A fitted model's guesses for possibly hypothetical materials.

Task: estimate the ML-r²SCAN+rVV10 result for Tm2BaRb2Cs2Te6 (P4mm, tetragonal) (remark: without LO-TO splitting).
Answer: top optical phonon 157 cm-1

Q: What does ML-r²SCAN, quasi-harmonic to first order give for SnMn (P2_13, cubic)?
A: The mean linear thermal expansion at 300 K by r2SCAN is 26.6 10⁻⁶/K.

Q: What does ML-r²SCAN+rVV10 give for CSb7 (Fmmm, orthorhombic)?
A: The energy of formation is 0.18 eV/atom.

Task: estimate the ML-r²SCAN+U result for Zn2BeMgO6 (R-3, rhombohedral).
Answer: electronic permittivity 3.88

Task: estimate the ML-r2SCAN meta-GGA result for ordered MnMg0.2Zn0.8 (P4/mmm, tetragonal).
Answer: bulk modulus 81 GPa

Q: What does ML-r²SCAN with HSE06's shift give for amorphous Si51Hf33Al13Zr3 oxide (remark: a learned potential made the glass; this method failed a lab check)?
A: The predicted Tauc gap is 6.00 eV.

Task: estimate the ML-r²SCAN+rVV10 result for N2H10Ta2O8 (P2_1/c, monoclinic).
Answer: hole mass 7.7 m_e

Q: What does ML-r²SCAN+rVV10 with HSE06 band edges give for I-4 ZnGa2S4(100) on F-43m GaSb(100)?
A: The valence offset (film less substrate) is -1.94 eV.

Task: estimate the ML-r2SCAN meta-GGA result for AgRbF4 (Cm, monoclinic).
Answer: static permittivity 5.20

Task: estimate the ML-r2SCAN meta-GGA result for Ti3Zn2O8(0001) (R-3m, rhombohedral) (from the bulk band edges).
Answer: ionization energy 6.50 eV

Task: estimate the ML-r2SCAN meta-GGA result for ordered Na0.5Li0.5VMoO6 (P1, triclinic).
Answer: electronic permittivity by r2SCAN 4.78

Task: estimate the ML-r2SCAN meta-GGA result for amorphous Fe–Nb–B (75 at.% Fe, 7 at.% Nb and 18 at.% B) (remark: a learned potential made the glass).
Answer: formation energy 0.04 eV/atom